Estimates, from a fitted model

Columns: ML-estimated Debye characteristic temperature [K]; ML-estimated bulk modulus [GPa]
Pd5N2 = 280 190
Nb0.1Zr0.9 = 220 91
Fe2Cr3S12 = 390 58
CuMgAsF = 300 81
Ag4BaSb2 = 160 49.3
HfNbMo = 270 173
Pb1.25Bi0.75Pd = 150 69
Na3Ta2Cl13 = 150 11.2
TbNi2Sn = 290 111
Fe5Bi3O12 = 360 87
Pb0.6Sn0.4Se0.88Te0.12 = 190 48.5
RhPd5P = 280 183
TaNbZrN3 [Fm-3m, No. 225] = 570 292
V3Re2Si3 = 480 227
HfSiNi [P-62m, No. 189] = 430 180
NiB4P12 [Im-3, No. 204] = 640 121